Q: What does ML-r2SCAN+rVV10 give for Ca2O8Si3 [C2/m]?
A: The B_0 is 164 GPa.

Task: estimate the ML-r²SCAN result for the Ta–In antisite pair in Co2InSbTa2 [I-42d] (charge: 0).
Answer: energy required to interchange two atoms on nearby lattice sites 2.31 eV

Q: What does ML-r2SCAN with HSE06 band edges give for ZrAl3 on In2AsP(110) (remark: this method failed a lab check)?
A: The electron Schottky barrier is -0.13 eV.

Task: estimate the ML-r²SCAN result for LuO5RhTi [P21].
Answer: estimated energy gap 1.41 eV

Task: estimate the ML-r2SCAN+rVV10 result for amorphous Pb27.5La12P3.5Ba1.3O55.7 (remark: a learned potential made the glass).
Answer: per-atom formation energy -2.17 eV atom⁻¹

Q: What does ML-r2SCAN+rVV10 give for amorphous Sb27Te60Se13 (remark: a learned potential made the glass)?
A: The Young's modulus is 20.6 GPa.

Task: estimate the ML-r²SCAN result for InO8Pd6 [Fm-3m].
Answer: intraband plasma frequency 1.29 eV

Q: What does ML-HSE06 on a learned potential's paths give for migration of the Ca vacancy in CaGaSbSe [R3m] (ion charge: 2, path: the easiest)?
A: The E_m is 0.86 eV.

Q: What does ML-r²SCAN give for Ca5Ge3 in contact with 6H-SiC(0001)?
A: The specific interface energy γ_i is 1.61 J m-2.

Q: What does ML-r2SCAN+rVV10 with HSE06 band edges give for the copper(110) (Fm-3m)/zirconium disulfide (0001) (P-3m1) interface (remark: this method failed a lab check)?
A: The electron Schottky barrier is 0.22 eV.

Q: What does ML-r2SCAN+rVV10 give for Sr2PaScSb4 [P2/m]?
A: The B_0 is 53 GPa.

Q: What does ML-r2SCAN+rVV10 with HSE06 band edges give for the titanium nitride (100) (Fm-3m)/aluminum tantalate (010) (Pbcn) interface (remark: this method failed a lab check)?
A: The electron Schottky barrier is 0.48 eV.